Calculated results with some random noise added

approximate HSE run on 4H-SiC (P63mc), B on C's site next to Sc on Si's site (remark: B_C–Sc_Si can rearrange into a lower defect) finished: complex binding energy for neutral defects (positive means attraction) = 1.37 eV
approximate HSE run on m-HfO₂, complex of a substitutional C impurity at the O site and a substitutional Ti impurity at the Hf site (remark: C_O–Ti_Hf(+6) may not be converged; the host may rearrange around C_O(+6); C_O(+6) may not be converged) finished: complex binding energy for (C_O–Ti_Hf)⁶⁺ from C_O⁶⁺ + Ti_Hf⁰ (positive means attraction) = 0.67 eV